Zr2Si on SiGe(110) was studied in ML-r2SCAN with HSE06 band edges (remark: this method failed a lab check), where its electron injection barrier equals 0.56 eV. Within ML-r2SCAN with HSE06 band edges, Ti2N on diamond(110) (remark: this method failed a lab check) is found to have an electron injection barrier of 4.34 eV. Within ML-r2SCAN with HSE06 band edges, Ta5Si3 on H-terminated diamond(100) (remark: this method failed a lab check) is found to have an electron injection barrier of 4.91 eV. Within ML-r2SCAN with HSE06 band edges, MoNi3 on In2AsP(110) (remark: this method failed a lab check) is found to have an electron injection barrier of -0.11 eV. Within ML-r2SCAN with HSE06 band edges, VCoSi on Si(110), with segregated Zn (remark: this method failed a lab check) is found to have an electron injection barrier of 0.52 eV. Au2Bi on 3C-SiC(100) was studied in ML-r2SCAN with HSE06 band edges (remark: this method failed a lab check), where its electron injection barrier equals 0.40 eV. HfB2 on ZnO(0001) was studied in ML-r2SCAN with HSE06 band edges (remark: this method failed a lab check), where its electron injection barrier equals -0.59 eV. Within ML-r2SCAN with HSE06 band edges, Ni2In on SiGe(110) (remark: this method failed a lab check) is found to have an electron injection barrier of 0.70 eV. La3S4 on GaN(000-1) was studied in ML-r2SCAN with HSE06 band edges (remark: this method failed a lab check), where its electron injection barrier equals 1.03 eV. Within ML-r2SCAN with HSE06 band edges, AuGa on c-BN(001) (remark: this method failed a lab check) is found to have an electron injection barrier of 3.16 eV. Within ML-r2SCAN with HSE06 band edges, ZrRuSi on c-BN(110) (remark: this method failed a lab check) is found to have an electron injection barrier of 3.05 eV. Within ML-r2SCAN with HSE06 band edges, Y5Ge3 on BP(001) (remark: this method failed a lab check) is found to have an electron injection barrier of 0.85 eV. Within ML-r2SCAN with HSE06 band edges, Mg5Ga2 on Ge(111) (remark: this method failed a lab check) is found to have an electron injection barrier of 0.54 eV. Er2Pt on β-Ga2O3(010) was studied in ML-r2SCAN with HSE06 band edges (remark: this method failed a lab check; 4f levels left out), where its electron injection barrier equals 0.05 eV. Within ML-r2SCAN with HSE06 band edges, BeCu on SiGe(110) (remark: this method failed a lab check) is found to have an electron injection barrier of 0.65 eV. Within ML-r2SCAN with HSE06 band edges, ZrMo2 on 3C-SiC(100) (remark: this method failed a lab check) is found to have an electron injection barrier of 0.42 eV. TiCu2Al on CdSe(0001) was studied in ML-r2SCAN with HSE06 band edges (remark: this method failed a lab check), where its electron injection barrier equals -0.44 eV. Within ML-r2SCAN with HSE06 band edges, ZrNi2Ga on AlGaN2(0001) (remark: this method failed a lab check) is found to have an electron injection barrier of 1.38 eV. Within ML-r2SCAN with HSE06 band edges, ScPt3 on Ge(111) (remark: this method failed a lab check) is found to have an electron injection barrier of 0.63 eV. Within ML-r2SCAN with HSE06 band edges, Nb3Pb on GaN(10-10) (remark: this method failed a lab check) is found to have an electron injection barrier of 0.92 eV. ScSn2 on 6H-SiC(000-1) was studied in ML-r2SCAN with HSE06 band edges (remark: this method failed a lab check), where its electron injection barrier equals 1.22 eV. NbPd3 on InAlP2(001) was studied in ML-r2SCAN with HSE06 band edges (remark: this method failed a lab check), where its electron injection barrier equals 1.09 eV. Within ML-r2SCAN with HSE06 band edges, RhPb on Si(100) (remark: this method failed a lab check) is found to have an electron injection barrier of 0.61 eV. NbB2 on ZnO(10-10) was studied in ML-r2SCAN with HSE06 band edges (remark: this method failed a lab check), where its electron injection barrier equals -0.05 eV. Ni3Sn4 on β-Ga2O3(010) was studied in ML-r2SCAN with HSE06 band edges (remark: this method failed a lab check), where its electron injection barrier equals 0.95 eV. Within ML-r2SCAN with HSE06 band edges, Hf2Si on GaP(110) (remark: this method failed a lab check) is found to have an electron injection barrier of 1.06 eV. Within ML-r2SCAN with HSE06 band edges, MgRh on CdTe(110) (remark: this method failed a lab check) is found to have an electron injection barrier of 0.10 eV. Ti3AlC2 on 4H-SiC(000-1) was studied in ML-r2SCAN with HSE06 band edges (remark: this method failed a lab check), where its electron injection barrier equals 0.49 eV. TiGa3 on CdSe(0001) was studied in ML-r2SCAN with HSE06 band edges (remark: this method failed a lab check), where its electron injection barrier equals -0.34 eV. Within ML-r2SCAN with HSE06 band edges, VB2 on InGaP2(110) (remark: this method failed a lab check) is found to have an electron injection barrier of 0.69 eV. VH2 on SiGe(100) was studied in ML-r2SCAN with HSE06 band edges (remark: this method failed a lab check), where its electron injection barrier equals 0.62 eV. Zn on O-terminated diamond(100) was studied in ML-r2SCAN with HSE06 band edges (remark: this method failed a lab check), where its electron injection barrier equals 3.45 eV.